## a-W$_{64}$Cu$_{24}$Hf$_{12}$ (at.%)
ML-DFT-r2SCAN results
remark: a learned potential made the glass
volumetric mass density: 16.11 g/cm³

## non-crystalline (TiO$_2$)$_{0.389}$(B$_2$O$_3$)$_{0.201}$(Al$_2$O$_3$)$_{0.188}$(SiO$_2$)$_{0.222}$
ML-r²SCAN with HSE06's shift results
remark: a learned potential made the glass; this method failed a lab check
estimated E$_g$ (Tauc): 4.44 eV

## amorphous Al2Si2O7 on 4H-SiC
ML-r²SCAN with hybrid band edges results
remark: a learned potential made the glass; this method failed a lab check
CBO (insulator minus the semiconductor): 1.93 eV

## amorphous B72Si28 oxide
ML-r²SCAN+rVV10 results
remark: a learned potential made the glass
energy of formation ΔE$_f$: -2.66 eV/atom

## a-Ti$_{42}$Zr$_{26}$Ta$_{17}$P$_{15}$ (at.%)
ML-DFT-r2SCAN results
remark: a learned potential made the glass
volumetric mass density: 7.21 g/cm³

## SrAu$_2$O$_4$(112) (I4$_1$/a) on a FeSi(110) (P2$_1$3) substrate
ML-r²SCAN+rVV10 with HSE06 band edges results
valence band offset (film relative to the substrate): -1.35 eV

## RbCuAu2S2 (space group C2/m), Cu migration by the vacancy mechanism, charge: 2, path: the easiest
ML-r²SCAN+rVV10 on a learned potential's paths results
migration energy barrier: 0.98 eV

## MgZn2MoN4 (space group I-4)
ML-DFT-HSE06 results
electronic contribution to the dielectric constant: 6.05

## Gd$_2$BiO$_2$(001) (I4/mmm)/RbF(100) (Fm$\bar{3}$m) stack, lattice match 2
ML-r²SCAN+rVV10 results
remark: this method failed a lab check
work of separation per unit area: 0.56 J/m^2

## GaSe(0001) (P$\bar{6}$m2)/TaIr$_3$(100) (Pm$\bar{3}$m) stack
ML-r²SCAN+rVV10 results
remark: this method failed a lab check
work of separation per unit area: 1.45 J/m^2

## ZnAlPS (space group #160), carbon at the phosphorus position (CP)
an ML model of the study of a defect (r²SCAN, against HSE06's band edges, with one trapped carrier's self-interaction removed) results
remark: further charges may be stable
ΔE$_f$ of the defect at midgap under optimal growth conditions for its formation: 1.16 eV

## Ca$_5$Ga$_6$O$_{14}$ (space group #14), iron at the gallium position (FeGa), under the most favorable growth conditions for the defect
ML-r²SCAN with HSE06 band edges results
remark: further charges may be stable
formation energy (E$_F$ = E$_g$/2): 0.34 eV